ML-DFT (PBEsol) gives the (10-10) surface of NbMn2ZnC2 (P63/mmc) a work function φ of 4.29 eV.
ML-hybrid DFT (HSE06) gives Ba2RbI5 (#63) an estimated electronic band gap of 4.52 eV.
ML-r2SCAN+rVV10 predicts that the Mo (110)/1L PtS2 junction has a work of adhesion W_adh for rigid separation of 2.34 J/m2.
ML-DFT (r2SCAN) predicts that a (1 0 2)-oriented FeNb4Ge3 surface (#140) has a surface energy σ of 2.00 J/m2.
ML-r2SCAN with HSE06 band edges gives the Fe_Zn defect in ordered ZnSe0.25S0.75 (#160) (remark: further charges may be stable) a (+/0) charge transition level above the VBM of 0.66 eV.
ML-DFT (r2SCAN) gives Cr4IrTi3Cu24Se32 (#8) a K_0 of 39.6 GPa.
ML-DFT (r2SCAN) gives a neutral Zn vacancy in BaZn2 (C2/c) (Zn-rich) a ΔE_f of 0.56 eV.
ML-r2SCAN with HSE06 band edges gives a La2Ni3 contact on InP (001) (remark: this method failed a lab check) a Schottky barrier Φ_n of 0.02 eV.
ML-r2SCAN+rVV10 gives Sn5Te2I6 (2L) (remark: this method failed a lab check) a work of separation W_sep of 0.229 J/m2.
ML-DD-RSH-CAM predicts that the Cl_O defect in tin(II) tetraborate (#31) (remark: further charges may be stable) has a (+/0) charge transition level above the VBM of 5.24 eV.
an ML model of a dielectric-dependent hybrid+SOC predicts that PbHfO3/PbZrO3 on LaScO3(001) (remark: this method failed a lab check) has a conduction band step from PbHfO3 to PbZrO3 of 0.02 eV.
ML-DFT (r2SCAN) predicts that glassy Si0.63B0.37O1.004N0.541 (remark: a learned potential made the glass) has a static relative permittivity ε_r of 4.72.